{"formula": "LaAl0.25Sc0.75O3/SrSnO3 on SrSnO3(001)", "xc": "an ML model of a dielectric-dependent hybrid+SOC", "remark": "this method failed a lab check", "valence band discontinuity ΔEv (positive if higher in LaAl0.25Sc0.75O3) [eV]": 0.66}
{"formula": "Ti15NbO24", "sg": "Pm", "xc": "ML-r2SCAN+U", "effective mass of a hole (m*h) [m_0]": 11.9}